{"compound": "non-crystalline Ti0.8Hf0.2Ox", "method": "ML-r²SCAN with HSE06's shift", "remark": "a learned potential made the glass; this method failed a lab check", "predicted Eg (Tauc) [eV]": 4.07}